Rh<sub>3</sub>Sn<sub>4</sub> (space group P-31m) / ML-r²SCAN / reflectance at a wavelength of 450 nm 46.6 %
PtIn<sub>2</sub> (space group I4/mcm) / ML-r²SCAN / reflectance at a wavelength of 450 nm 52.2 %
IrPd2 (space group I4/mmm) / ML-r²SCAN / reflectance at a wavelength of 450 nm 72.9 %
LaPd<sub>3</sub> (space group P6<sub>3</sub>/mmc) / ML-r²SCAN / reflectance at a wavelength of 450 nm 48.4 %